Values estimated by a neural network for possibly hypothetical materials.

MoSrSbO6 in No. 163
functional: ML-r2SCAN
effective mass of electrons: 5.9 m_0

CrTeO6 in No. 74
functional: ML-r2SCAN+U
K0: 73 GPa

Sr2OCl2 in No. 72
functional: ML-r2SCAN+rVV10
predicted band gap Eg: 4.14 eV

ZnCu2GeO4 in No. 82, vacancy-mediated copper self-diffusion, ion charge: 1, path: the easiest
functional: ML-r2SCAN on a learned potential's paths
activation barrier for hopping: 0.46 eV

ZnNb6Mn4GeO22 in No. 146
functional: ML-r2SCAN
r2SCAN high-frequency relative permittivity: 5.44

Zr3Sn2N2 in R-3m
functional: ML-r2SCAN
K0: 132 GPa

LiCoMo3O8 in R3m, Li vacancy
functional: ML-r2SCAN with HSE06 band edges
remark: further charges may be stable
acceptor ionization energy (0/-1): 0.63 eV

Zn4AgPdTi2 in No. 115
functional: ML-r2SCAN
K0: 127 GPa